| Crystal | Symmetry | System | Method | Remark | Result |
|---|---|---|---|---|---|
| amorphous As70Ta18Y12 oxynitride with 20% N | - | - | ML-r2SCAN | a learned potential made the glass | predicted Eg including tail states 2.66 eV |
| Al2BaBr6 | P4122, No. 91 | - | ML-r2SCAN+rVV10 | - | predicted energy band gap 4.22 eV |
| monoclinic HfZrO4(001) [ferroelectric hafnia (100)]/trigonal CaZn2As2(0001) heterojunction | - | - | ML-r2SCAN+rVV10 with HSE06 band edges | - | valence band lineup (HfZrO4 measured from CaZn2As2) -4.43 eV |
| GaY2RbSe4 | P2/m, No. 10 | - | ML-r2SCAN+rVV10 | - | formation energy per atom -1.72 eV per atom |
| pyrochlore Cd2Sb2O7 | - | at T = 300 K | ML-r2SCAN | - | monoisotopic lattice thermal conductivity 6.4 W/mK |
| Fe2Cd6Ba3Si7O25 | I222, No. 23 | pair of Si_Cd and Cd_Si antisite defects, charge: 0 | ML-r2SCAN | - | close anti-site pair energy 3.00 eV |
| Mg4CdS5 | I4/m | (101) surface, from the bulk band edges | ML-r2SCAN | - | ionisation energy 5.66 eV |
| tetragonal CdSnAs2(110)/orthorhombic Pb2OClF(001) heterojunction | - | - | ML-r2SCAN+rVV10 with HSE06 band edges | - | valence band lineup (CdSnAs2 measured from Pb2OClF) 2.28 eV |
| Ca2SiO4 | Pnma | N on Si's site | ML-HSE06 | further charges may be stable | charge-state transition level (0/+) referenced to the VBM 2.58 eV |
| Si4Te4Se3S | C2/c | - | ML-r2SCAN+rVV10 | - | directionally averaged lattice thermal conductivity κl at 300 K for a monoisotopic composition (Peierls–Boltzmann equation, r2SCAN) 1.01 W/mK |
| Mg3Ge3V2O12 | I212121, No. 24 | - | ML-r2SCAN+U | - | K0 173 GPa |
| Ir4Sn2CuFe10 | P-3m1, No. 164 | - | ML-r2SCAN | - | K0 185 GPa |